Surrogate-model predictions for possibly hypothetical materials (not first-principles results).

With ML-DFT (r2SCAN), we obtain for GaY2BO6 (P1) (temperature: 300) a mean lattice thermal conductivity with one isotope of each element at 300 K by the Boltzmann equation in r2SCAN of 5 W/(m K).
Calculations on Ga6LaSr3S14 (P-1) with ML-DFT (r2SCAN) yield a hole mass of 4 m_e.
Calculations on migration of the O vacancy in TaO (tantalum(II) oxide) (P-62m) (path: the easiest) with ML-r²SCAN on a learned potential's paths yield a migration barrier of 2.4 eV.
With ML-r²SCAN+D3, we obtain for amorphous S0.4Ge0.32Si0.18Ga0.1 (remark: a learned potential made the glass) a formation energy of -0.2 eV/atom.
With ML-hybrid DFT (HSE06), we obtain for VCsTeP2S9 (C2221) an estimated band gap of 2.0 eV.
With ML-r²SCAN+rVV10 with HSE06 band edges, we obtain for R32 Ni3Se2(10-11) on Fm-3m BaF2(110) (remark: this method failed a lab check) an electron barrier of 4.2 eV.
With ML-DD-RSH-CAM, we obtain for a S antisite on the Ta site (STa) in WTaNaS4 (Pmmn) (remark: further charges may be stable) a transition level above valence band (+1/0) of 0.2 eV.
Calculations on GaNaRb2H6 (Fm-3m) with ML-hybrid DFT (HSE06) yield an estimated band gap of 2.9 eV.
Calculations on MgLuI2Cl2 (I-42m) with ML-r²SCAN+rVV10 yield a mean lattice thermal conductivity with one isotope of each element at 300 K by the Boltzmann equation in r2SCAN of 1.0 W/(m K).
With ML-r²SCAN with hybrid band edges, we obtain for an a-Ti0.6Ta0.4O1.6N0.4 gate dielectric on ML tungsten disulfide (remark: a learned potential made the glass; this method failed a lab check) an electron barrier of 0.1 eV.
Calculations on a (110) slab of Mo4Ti (I4/m) with ML-DFT (r2SCAN) yield a surface energy of 3.2 J/m².
With ML-r²SCAN+rVV10 with HSE06 band edges, we obtain for Au(111) on GeO2(0001) (quartz structure) an electron barrier of 0.8 eV.
With ML-DFT (r2SCAN), we obtain for a (001) slab of TiO2 (titania) (P42/n) an ionization energy of 7.9 eV.
Calculations on amorphous SiO2/HfO2 with an oxide layer of 75% Sr and 25% Tl with ML-DFT (r2SCAN) (remark: a learned potential made the glass; this method failed a lab check; the HfO2 is largely crystalline) yield a threshold shift of -1.19 V.
Calculations on Pt2Rh3 (R-3m) with ML-DFT (r2SCAN) yield a plasma frequency of 7.8 eV.
With ML-r²SCAN+rVV10, we obtain for a F-43m NiMnSb(110)/I4/mmm calcium peroxide (001) junction (remark: this method failed a lab check) a work of separation of 2.9 J/m².